{"formula": "Ag(111) on B-terminated aluminium diboride-structured ZrB2(0001)", "xc": "ML-r²SCAN+rVV10", "remark": "this method failed a lab check", "work of separation [J/m²]": 2.94}
{"formula": "amorphous Hf92Al8 oxynitride with 47% N", "xc": "ML-r²SCAN with HSE06's shift", "remark": "a learned potential made the glass; this method failed a lab check", "estimated Tauc gap [eV]": 3.32}